the Ba4As2O (101) (I4/mmm)/AlInAs2 (112) (P-4m2) [zincblende (110)] interface was studied in ML-r²SCAN+rVV10 (remark: this method failed a lab check), where its work of separation equals 0.80 J/m².

the CoPt (100) (P4/mmm)/ErMg (100) (Pm-3m) interface was studied in ML-r²SCAN+rVV10 (remark: this method failed a lab check), where its work of separation equals 4.83 J/m².